Output of a DFT surrogate for known or invented materials (not calculations)

Compound; Space group; Theory; DFT+SOC formation energy [eV atom⁻¹]
Ti2TeO6; P4_2/mnm, tetragonal; ML-DFT (r2SCAN); -2.4
AgIn8Cu2; C2/m, monoclinic; ML-DFT (r2SCAN); 0.0
ThNb4Ru5; P4/mmm; ML-DFT (r2SCAN); -0.3
La2Cu2AsO2Mn; P4mm, tetragonal; ML-DFT (r2SCAN); -1.9
Zr2Ni2GeSb; I-42d, tetragonal; ML-DFT (r2SCAN); -0.8
Ba2Rh3Sn; R-3m, rhombohedral; ML-DFT (r2SCAN); -0.4
VBrCl; C2/m, monoclinic; ML-r2SCAN+U+rVV10; -1.4
Sc6MnS4; P2/m; ML-DFT (r2SCAN); -1.6
ZnOsAg; P4/nmm, tetragonal; ML-DFT (r2SCAN); 0.0
Cs2SnPu3O12; R-3m, rhombohedral; ML-DFT (r2SCAN); -2.5
Pt(NBr3)2(NO2)2; C2/m, monoclinic; ML-r2SCAN+rVV10; 0.0
In2ZrI4Cl2; C2/m, monoclinic; ML-r2SCAN+rVV10; -1.1